Estimates for ideal, clean interfaces

## Fm-3m NaBr(110) on F-43m BeTe(110)
estimated r2SCAN+rVV10 results
work of separation W_sep: 0.6 J/m2

## Fm-3m HoTe(100) on P4/mcc TaTe4(100)
estimated r2SCAN+rVV10 results
work of separation W_sep: 0.7 J/m2

## ScAl3(110) (Pm-3m)/ScVO4(101) (I41/amd) interface
estimated r2SCAN+rVV10 results
remark: this method failed a lab check: work of separation
work of separation W_sep: 1.7 J/m2

## YSb(100) (Fm-3m)/CaCrO4(110) (I41/amd) interface
estimated r2SCAN+rVV10 results
remark: this method failed a lab check: work of separation
work of separation W_sep: 0.9 J/m2

## LaCuO3(01-12) (R-3c)/CsPbF3(100) (Pm-3m) interface
estimated r2SCAN+rVV10 results
remark: this method failed a lab check: work of separation
work of separation W_sep: 1 J/m2

## Fm-3m AgCl(110) on F-43m ZnSe(110)
estimated r2SCAN+rVV10 results
work of separation W_sep: 1 J/m2

## NdBO3(100) (Pnma)/SrCaSi(001) (Pnma) interface
estimated r2SCAN+rVV10 results
work of separation W_sep: 1.4 J/m2

## P63/mmc AuSn(10-10) on Pnma PtGe(101)
estimated r2SCAN+rVV10 results
work of separation W_sep: 1.5 J/m2